# Predictions of a model fitted to DFT for known or invented materials (not simulated directly)

Within ML-DFT (r2SCAN), amorphous Al41Si27S17Ta15 oxide (remark: a learned potential made the glass) is found to have an estimated band gap including tail states of 3.83 eV.
Within ML-r2SCAN+rVV10, the molybdenum gold phosphide MoAu$_{5}$P$_{4}$ [P$\bar{1}$] is found to have a ΔH$_{f}$ of -0.10 eV atom⁻¹.
Within ML-r2SCAN with HSE06's shift, amorphous Cu44Ti40Si16 oxide (remark: a learned potential made the glass; this method failed a lab check) is found to have an estimated band gap energy by the Tauc method of 3.91 eV.
the potassium nickel vanadium oxide K$_{2}$NiV$_{2}$O$_{7}$ [P2$_{1}$/c] was studied in ML-DFT (r2SCAN), where its effective mass of electrons equals 19.5 m_0.